Approximate values from a learned model for real and hypothetical materials (not calculations).

ML-r²SCAN run on hexagonal Rh6TmZn4 [P-6m2] finished: E_f = -0.43 eV/atom
ML-r²SCAN run on monoclinic Ga3Mg5Mn2Pd9Sn [C2/m] finished: E_f = -0.62 eV/atom
ML-r2SCAN+U run on rhombohedral CoF6Ge [R-3] finished: E_f = -2.60 eV/atom
ML-r²SCAN run on rhombohedral GaHf4Se8 [R-3m] finished: E_f = -1.37 eV/atom